Machine-learning estimates for materials that may not exist (not first-principles results)

With ML-r²SCAN+rVV10 with HSE06 band edges, we obtain for a Zn(0001) contact to monolayer GeSe (remark: this method failed a lab check) an electron barrier of 0.81 eV.
With ML-r²SCAN+rVV10 with HSE06 band edges, we obtain for a Ti3C2Cl2 contact to monolayer WS2 (remark: this method failed a lab check) an electron barrier of 0.83 eV.
Calculations on a Mo(110) contact to monolayer PbI2 with ML-r²SCAN+rVV10 with HSE06 band edges (remark: this method failed a lab check) yield an electron barrier of 1.05 eV.
Calculations on a Fe(110) contact to monolayer α-In2Se3 (tetrahedral In down) with ML-r²SCAN+rVV10 with HSE06 band edges (remark: this method failed a lab check) yield an electron barrier of 0.36 eV.
Calculations on a TaS2 contact to monolayer α-In2Se3 (tetrahedral In down) with ML-r²SCAN+rVV10 with HSE06 band edges (remark: this method failed a lab check) yield an electron barrier of 1.38 eV.
With ML-r²SCAN+rVV10 with HSE06 band edges, we obtain for a MoSi2(110) contact to monolayer GaS (remark: this method failed a lab check) an electron barrier of 0.54 eV.
With ML-r²SCAN+rVV10 with HSE06 band edges, we obtain for a Sb(01-12) contact to monolayer ZrS2 (remark: this method failed a lab check) an electron barrier of 0.27 eV.
With ML-r²SCAN+rVV10 with HSE06 band edges, we obtain for an Y(10-10) contact to monolayer Bi2Se3 (remark: this method failed a lab check) an electron barrier of -0.50 eV.
With ML-r²SCAN+rVV10 with HSE06 band edges, we obtain for a Mg(10-10) contact to monolayer BiOCl (remark: this method failed a lab check) an electron barrier of -0.52 eV.
Calculations on monolayer WSSe (S side down) on Cu(111) with ML-r²SCAN+rVV10 with HSE06 band edges (remark: this method failed a lab check) yield an electron barrier of 0.43 eV.
With ML-r²SCAN+rVV10 with HSE06 band edges, we obtain for an Y(0001) contact to monolayer SnS (remark: this method failed a lab check) an electron barrier of 0.91 eV.
With ML-r²SCAN+rVV10 with HSE06 band edges, we obtain for a Cu(111) contact to monolayer WSe2 (remark: this method failed a lab check) an electron barrier of 0.65 eV.
Calculations on monolayer GaS on CoSi2(111) with ML-r²SCAN+rVV10 with HSE06 band edges (remark: this method failed a lab check) yield an electron barrier of 1.58 eV.
With ML-r²SCAN+rVV10 with HSE06 band edges, we obtain for an As(01-12) contact to monolayer GeSe (remark: this method failed a lab check) an electron barrier of 1.17 eV.
Calculations on a VSe2 contact to monolayer MoSe2 with ML-r²SCAN+rVV10 with HSE06 band edges (remark: this method failed a lab check) yield an electron barrier of 1.28 eV.
With ML-r²SCAN+rVV10 with HSE06 band edges, we obtain for a W(110) contact to monolayer GaSe (remark: this method failed a lab check) an electron barrier of 1.14 eV.
With ML-r²SCAN+rVV10 with HSE06 band edges, we obtain for a Td-MoTe2 contact to monolayer PdS2 (remark: this method failed a lab check) an electron barrier of 0.85 eV.
With ML-r²SCAN+rVV10 with HSE06 band edges, we obtain for monolayer SnSe2 on NiTe2 (remark: this method failed a lab check) an electron barrier of 0.16 eV.
With ML-r²SCAN+rVV10 with HSE06 band edges, we obtain for a Pt3Sn(111) contact to monolayer GaTe (remark: this method failed a lab check) an electron barrier of 0.75 eV.
With ML-r²SCAN+rVV10 with HSE06 band edges, we obtain for a VTe2 contact to monolayer ZrSe2 (remark: this method failed a lab check) an electron barrier of 0.24 eV.
With ML-r²SCAN+rVV10 with HSE06 band edges, we obtain for a WSi2(110) contact to monolayer GaS (remark: this method failed a lab check) an electron barrier of 0.59 eV.
Calculations on a Sb(01-12) contact to monolayer GeS with ML-r²SCAN+rVV10 with HSE06 band edges (remark: this method failed a lab check) yield an electron barrier of 1.14 eV.
With ML-r²SCAN+rVV10 with HSE06 band edges, we obtain for a Ru(0001) contact to monolayer WSSe (S side down) (remark: this method failed a lab check) an electron barrier of 0.66 eV.
With ML-r²SCAN+rVV10 with HSE06 band edges, we obtain for a Sn(100) contact to monolayer PtTe2 (remark: this method failed a lab check) an electron barrier of 0.68 eV.